ML-r2SCAN meta-GGA gives monoclinic In₂Ti₄O₁₁ (C2/c) an ion-clamped dielectric constant of 5.36.
ML-r2SCAN meta-GGA predicts that the (105) surface of F2HfN (Immm) has a γ_surf of 0.49 J/m^2.
ML-r2SCAN+D3 gives Si₁₈Sb₁₆Te₆₆ glass (at.%) (remark: a learned potential made the glass) an estimated electronic gap not counting tail states of 1.19 eV.
ML-r2SCAN meta-GGA gives Cr₃Al/a-Al₂O₃ (remark: a learned potential made the glass) an unrelaxed W_sep of 1.73 J/m^2.
ML-r2SCAN meta-GGA gives MgMo3Se4 (P-1) an effective mass of holes of 1.67 m₀.
ML-r2SCAN+rVV10 gives P₂O₅–Al₂O₃ glass (63 mol% P₂O₅, 37 mol% Al₂O₃) (remark: a learned potential made the glass) a volumetric mass density of 2.48 g/cc.
ML-r2SCAN+rVV10 gives a trigonal La₂O₃(0001)/Sr₃P₂O₈(01-12) junction, fit 2 (remark: this method failed a lab check) an interfacial work of separation of 0.99 J/m^2.
ML-r2SCAN with HSE06 band edges gives the Si(100)/Ca₅Au₂ interface (remark: this method failed a lab check) an electron Schottky barrier of 0.21 eV.